Values estimated by a neural network (not simulated directly):

[ML-r2SCAN+U] Ca5Mn4FeO10 (C2/m): conduction-band effective mass = 0.89 m_e
[ML-r²SCAN] KY2MnO5 (Immm): conduction-band effective mass = 1.18 m_e
[ML-r2SCAN+rVV10] CsBeScTe₃ (Cmcm): conduction-band effective mass = 0.69 m_e
[ML-r2SCAN+rVV10] MgTcBr₆ (P-31m): conduction-band effective mass = 7.0 m_e
[ML-r2SCAN+rVV10] Ba7B4Se13 (C2/c): conduction-band effective mass = 2.51 m_e
[ML-r2SCAN+rVV10] C₂₄H₂₆N₂O₁₄Pb₂ (P-1): conduction-band effective mass = 5.6 m_e
[ML-r2SCAN+rVV10] Ga₂SeS₂ (C2/m): conduction-band effective mass = 0.38 m_e
[ML-r2SCAN+rVV10] Ac2GeAt2 (R-3m): conduction-band effective mass = 0.41 m_e
[ML-r2SCAN+rVV10] K₈O₃Cl₂ (C2/m): conduction-band effective mass = 0.49 m_e
[ML-r2SCAN+U] GeVO4 (I41md): conduction-band effective mass = 4.9 m_e
[ML-r2SCAN+rVV10] C14H12Br3AgO4 (P-1): conduction-band effective mass = 5.1 m_e
[ML-r2SCAN+rVV10] Rb₂PbUTe₄ (P4₂nm): conduction-band effective mass = 8.5 m_e